Machine-learning estimates, not calculations

Formula; Theory; Remark; W_sep [J/m²]
P4/mmm FePd(001) on Im-3m Ra(110); ML-predicted r2SCAN+rVV10; -; 2.24
hexagonal Pd₂Si(0001) with an orthorhombic Y₄C₅(010) overlayer; ML-predicted r2SCAN+rVV10; -; 2.89
cubic YIr₂(111) with a CsCl-type YbIn(110) overlayer; ML-predicted r2SCAN+rVV10; -; 2.9
cubic ZnGa₂O₄(100) with an α-Ta(110) overlayer; ML-predicted r2SCAN+rVV10; this method failed a lab check: work of separation; 3.7
P63/mmc Nb2GaC(0001) on Pa-3 RuTe2(100); ML-predicted r2SCAN+rVV10; this method failed a lab check: work of separation; 2.83
cubic GaSb(111)B with a hexagonal Li₃P(10-10) overlayer; ML-predicted r2SCAN+rVV10; -; 0.98
tetragonal Sn(100) with a hexagonal YGa₂(10-11) overlayer; ML-predicted r2SCAN+rVV10; -; 1.41
tetragonal Rb₂HgO₂(001) with a trigonal ZrTe₂(0001) overlayer; ML-predicted r2SCAN+rVV10; this method failed a lab check: work of separation; 0.26
tetragonal ZnGa₂Te₄(100) with a hexagonal YCuO₂(11-22) overlayer; ML-predicted r2SCAN+rVV10; -; 1
cubic Ge(110) with a monoclinic Nb₂Se(100) overlayer; ML-predicted r2SCAN+rVV10; this method failed a lab check: work of separation; 1.65
tetragonal HgCdTe₂(001) [zincblende (100)] with a cubic ScPtSb(100) overlayer; ML-predicted r2SCAN+rVV10; -; 1.06
P21/c Ca3WO6(001) on Pnma SrHfO3(010); ML-predicted r2SCAN+rVV10; -; 2.91
P63/mmc PtSn(10-10) on P6422 TaSi2(0001); ML-predicted r2SCAN+rVV10; -; 2.07
cubic CeO₂(111) with a perovskite LaLuO₃(100) overlayer; ML-predicted r2SCAN+rVV10; -; 1.63
L12 CuAu₃(100) with a fcc Au(111) overlayer; ML-predicted r2SCAN+rVV10; -; 2.63
Im-3m Mo(110) on F-43m YPtSb(100); ML-predicted r2SCAN+rVV10; this method failed a lab check: work of separation; 2.74